Li4RuH6 (R-3c, no. 167) by ML-DFT (r2SCAN) => electron effective mass 0.87 m_e
Tl (0001)/LiYF4 (112) (scheelite structure) interface by ML-r2SCAN+rVV10 with HSE06 band edges => electron barrier 3.39 eV
Ca(111) on MoB2(01−12) (rhombohedral MoB2 structure) by ML-r2SCAN+rVV10 (remark: this method failed a lab check) => work of separation 2.64 J/m²
amorphous hafnium lanthanum silicon oxynitride (La/(Hf+La+Si) = 0.21, Si/(Hf+La+Si) = 0.08, N/(N+O) = 0.29) by ML-r2SCAN+rVV10 (remark: a learned potential made the glass) => density 8.46 g/cm³
amorphous SiO2/HfO2 stack with an oxide layer whose cations are 75% holmium and 25% magnesium by ML-DFT (r2SCAN) (remark: a learned potential made the glass; this method failed a lab check; the HfO2 is largely crystalline) => threshold shift -0.348 V
LaIrAl2 (Cmcm) by ML-DFT (r2SCAN) => plasma frequency 3.85 eV
Ca3Al2TiPb3O13F2 (P-1) by ML-hybrid DFT (HSE06) => predicted band gap 2.96 eV
amorphous Co0.52W0.07B0.41 by ML-DFT (r2SCAN) (remark: a learned potential made the glass; the modulus is about 15% above a fully relaxed glass's) => Young's modulus 233 GPa
CaCuZn6 (P4/mmm) by ML-DFT (r2SCAN) => predicted band gap 0.00 eV
IrO2 (110)–ML Bi2Te3 interface by ML-r2SCAN+rVV10 => unrelaxed work of separation 1.39 J/m²
crystalline AlTc/amorphous ZrO2, interfacial oxygen 4.5 nm⁻² by ML-DFT (r2SCAN) (remark: a learned potential made the glass; this method failed a lab check) => effective work function 4.21 eV
SrZr0.5Sn0.5O3/LaAl0.25Sc0.75O3 on SrTiO3(001) by an ML model of a dielectric-dependent hybrid + SOC (remark: this method failed a lab check) => electron barrier from the first layer into the second 0.08 eV
HfSc2Fe4W (R-3m, no. 166), (01-15) face by ML-DFT (r2SCAN) => surface energy 2.15 J/m2
CaIn2F8 (C2/m, no. 12), at 300 K by ML-DFT (r2SCAN) => isotopically pure lattice thermal conductivity 2.55 W/(m K)
GaSnTaO6 (Pna21) by ML-HSEsol => predicted band gap 4.84 eV
PHS2 (Pna2_1, no. 33), (100) face by ML-DFT (r2SCAN) => ionization potential 6.30 eV